ML-r2SCAN meta-GGA predicts that trigonal Li7CaY(0001) surface (P3m1, #156) has a r2SCAN Ead(NH3) of -0.84 eV.

ML-BEEF-vdW, on RPBE's structures gives the (130) surface of Ca6Sn9Se16O8 (P-1) a N adsorption energy (BEEF-vdW) of 1.43 eV.

an ML model of the study of adsorption in HSE06+D4 (starting from r2SCAN+rVV10's structures) gives orthorhombic CaSm2O4(010) surface (Pbam, #55) a ΔE_ads(CO) at the HSE06-D4 level of -0.61 eV.

an ML model of the study of adsorption in HSE06 (starting from r2SCAN's structures) predicts that orthorhombic Li8As2Po(101) surface (Immm, #71) has an oxygen adsorption energy calculated with the HSE06 hybrid functional of 0.24 eV.

ML-RPBE gives trigonal Ti6Fe2Co5Ge10(11-20) surface (P3m1, #156) an E_ads(O) from RPBE of -1.56 eV.

an ML model of the study of adsorption in HSE06 (starting from r2SCAN's structures) gives tetragonal Ho2SnSe(001) surface (I41/amd, #141) an energy of adsorption of H2O from the Heyd–Scuseria–Ernzerhof (HSE06) functional of -0.67 eV.

an ML model of the study of adsorption in HSE06+D4 (starting from r2SCAN+rVV10's structures) gives the (221) surface of AlHf3N4 (Pm-3m) a hydrogen adsorption energy E_ads at the HSE06-D4 level of -0.99 eV.

an ML model of the study of adsorption in HSE06 (starting from r2SCAN's structures) predicts that tetragonal Y3Nb6Sn4Ge2(211) surface (P4/mbm, #127) has a hydrogen adsorption energy calculated with the HSE06 hybrid functional of -1.33 eV.

ML-r2SCAN meta-GGA predicts that tetragonal CoNi3Ga4(111) surface (I4/mmm, #139) has a r2SCAN Ead(H2O) of -0.44 eV.

an ML model of the study of adsorption in HSE06+D4 (starting from r2SCAN's structures) gives trigonal Ga9Si15Ni19B4(01-14) surface (P3m1, #156) an oxygen adsorption energy E_ads at the HSE06-D4 level of -0.98 eV.

ML-r2SCAN meta-GGA gives rhombohedral Y2GeSe(10-11) surface (R-3m, #166) a r2SCAN Ead(COOH) of -1.95 eV.

ML-RPBE gives cubic TiCu3(111) surface (Pm-3m, #221) an E_ads(H) from RPBE of -0.42 eV.

an ML model of the study of adsorption in HSE06 (starting from r2SCAN's structures) gives rhombohedral Co4AlPb3(13-41) surface (R3, #146) an energy of adsorption of H2O from the Heyd–Scuseria–Ernzerhof (HSE06) functional of -0.38 eV.

ML-RPBE gives orthorhombic Ti5Ga2As2(110) surface (Cmce, #64) an E_ads(N) from RPBE of -1.98 eV.

ML-r2SCAN meta-GGA gives tetragonal CaHf2Ir3(103) surface (P4/mmm, #123) a sulfur adsorption energy calculated with the r²SCAN functional of -3.03 eV.

ML-r2SCAN meta-GGA predicts that the (010) surface of Sr10Si7Sb3Ru7Rh2 (Pm) has a r2SCAN Ead(H2O) of -0.95 eV.

ML-RPBE predicts that the (0001) face of trigonal Fe2Si (diiron silicide) (P-3m1, #164) has an E_ads(O) from RPBE of -0.25 eV.

an ML model of the study of adsorption in HSE06+D4 (starting from r2SCAN's structures) predicts that rhombohedral Ba2Ni2Ge(01-18) surface (R-3m, #166) has a hydrogen adsorption energy E_ads at the HSE06-D4 level of -0.84 eV.

ML-r2SCAN meta-GGA gives rhombohedral Bi2TeSe2(01-18) surface (R3m, #160) a r2SCAN Ead(CO) of -0.25 eV.

ML-RPBE gives trigonal TlTi6S8(11-20) surface (P-3, #147) an E_ads(O) from RPBE of -1.87 eV.

ML-r2SCAN meta-GGA predicts that rhombohedral IrCu(01-12) surface (R-3m, #166) has a hydrogen adsorption energy calculated with the r²SCAN functional of -0.66 eV.

ML-r2SCAN meta-GGA gives monoclinic Ir3Bi2S2(001) surface (C2/m, #12) a hydrogen adsorption energy calculated with the r²SCAN functional of 0.13 eV.

an ML model of the study of adsorption in HSE06+D4 (starting from r2SCAN's structures) predicts that orthorhombic Sc5TiAl6(100) surface (Immm, #71) has a hydrogen adsorption energy E_ads at the HSE06-D4 level of -1.24 eV.

ML-RPBE predicts that tetragonal Mn2GaSc3(001) surface (P-4m2, #115) has an E_ads(O) from RPBE of -2.72 eV.